Machine-learning estimates, not calculations

ML-r2SCAN+rVV10 run on hexagonal Ta₅N₆(0001) on top of orthorhombic Ag₃Sn(100) finished: work of separation (WoS) = 2.17 J m-2
ML-r2SCAN+rVV10 run on I41/a CaWO4(112) on P-1 Ca2V2O7(101) finished: work of separation (WoS) = 0.86 J m-2
ML-r2SCAN+rVV10 run on P63/mmc PdTe(10-10) on Pm-3m RbGeI3(110) (remark: this method failed a lab check: work of separation) finished: work of separation (WoS) = 0.25 J m-2
ML-r2SCAN+rVV10 run on CsCl-type PrHg(110) on top of rock-salt InTe(111) finished: work of separation (WoS) = 1.56 J m-2